At the ML-r²SCAN with HSE06 band edges level, a native potassium interstitial in KZnPO4 (space group P212121, #19) (growth conditions giving the lowest defect formation energy) (remark: further charges may be stable) shows an energy of defect formation with the Fermi level at the gap centre of 0.15 eV.
According to an ML model of the study of a defect (r²SCAN+rVV10, against HSE06's band edges, with one trapped carrier's self-interaction removed), a phosphorus-for-sulfur substitution in CdS (space group P63mc, #186) (remark: further charges may be stable) has a defect formation energy at mid-gap under the most favorable growth conditions of 1.14 eV.
According to an ML model of the study of a defect (r²SCAN, against HSE06's band edges), W on Ti's site in Ti2ON2 (space group P1) (remark: further charges may be stable) has a defect formation energy at mid-gap under the most favorable growth conditions of -0.30 eV.
According to ML-r²SCAN with HSE06 band edges, a cobalt-for-tungsten substitution in YWN3 (space group C2/m, #12) (growth conditions giving the lowest defect formation energy) (remark: further charges may be stable) has an energy of defect formation with the Fermi level at the gap centre of 4.66 eV.
At the ML-r²SCAN with HSE06 band edges level, a lithium-for-zinc substitution in Hg2ZnS3 (space group Cmc21, #36) (growth conditions giving the lowest defect formation energy) (remark: further charges may be stable) shows an energy of defect formation with the Fermi level at the gap centre of 0.28 eV.
At the ML-r²SCAN with HSE06 band edges level, a selenium vacancy in BePdSe2 (space group P42/mmc, #131) (growth conditions giving the lowest defect formation energy) (remark: further charges may be stable) shows an energy of defect formation with the Fermi level at the gap centre of 2.40 eV.
According to ML-r²SCAN with HSE06 band edges, F vacancy in Cs3Tl6Au3F28 (space group R-3) (in the growth that favours it most) (remark: further charges may be stable) has an energy of defect formation with the Fermi level at the gap centre of 0.54 eV.
At the ML-r²SCAN+rVV10 with HSE06 band edges level, Cl on O's site in Sb2Te2O (space group R-3m) (in the growth that favours it most) (remark: further charges may be stable) shows an energy of defect formation with the Fermi level at the gap centre of 1.18 eV.
According to ML-r²SCAN with HSE06 band edges, Zn on B's site in ScBO3 (space group R-3c) (in the growth that favours it most) (remark: further charges may be stable) has an energy of defect formation with the Fermi level at the gap centre of 1.29 eV.
According to ML-r²SCAN+rVV10 with HSE06 band edges, a phosphorus-for-sulfur substitution in Sb2S3 (space group Pnma, #62) (growth conditions giving the lowest defect formation energy) (remark: further charges may be stable) has an energy of defect formation with the Fermi level at the gap centre of 0.76 eV.
According to ML-r²SCAN with HSE06 band edges, a fluorine-for-oxygen substitution in MgZn3O4 (space group Pmn21, #31) (growth conditions giving the lowest defect formation energy) (remark: further charges may be stable) has an energy of defect formation with the Fermi level at the gap centre of -0.33 eV.
According to ML-r²SCAN+rVV10 with HSE06 band edges, a fluorine-for-sulfur substitution in YMgCrS4 (space group Imma, #74) (growth conditions giving the lowest defect formation energy) (remark: further charges may be stable) has an energy of defect formation with the Fermi level at the gap centre of 0.76 eV.
At the ML model of the study of a defect (r²SCAN+rVV10, against HSE06's band edges) level, gallium at an interstitial site in La2YB3N6 (space group P-1, #2) (remark: further charges may be stable) shows a defect formation energy at mid-gap under the most favorable growth conditions of 3.13 eV.
According to ML-r²SCAN with HSE06 band edges, La on Ba's site in Ba3(BO3)P (space group P63/mmc) (in the growth that favours it most) (remark: further charges may be stable) has an energy of defect formation with the Fermi level at the gap centre of -0.12 eV.
According to ML-r²SCAN with HSE06 band edges, a bromine vacancy in Sn(OH)Br (space group Pnma, #62) (growth conditions giving the lowest defect formation energy) (remark: further charges may be stable) has an energy of defect formation with the Fermi level at the gap centre of 0.97 eV.
According to ML-r²SCAN with HSE06 band edges, a native gadolinium interstitial in NiGd2S4 (space group Pnma, #62) (growth conditions giving the lowest defect formation energy) (remark: further charges may be stable) has an energy of defect formation with the Fermi level at the gap centre of 2.52 eV.